Surrogate-model predictions

ML-predicted HSE gives Ga on F's site next to Mo on Ca's site in CaF2 (Fm-3m) (remark: shallow levels aren't counted) a charge-state transition level (+2/+1) referenced to the VBM of 4.07 eV. ML-predicted HSE predicts that nitrogen replacing oxygen paired with sulfur replacing oxygen in MgO (remark: shallow levels aren't counted) has a charge-state transition level (+1/0) referenced to the VBM of 1.75 eV.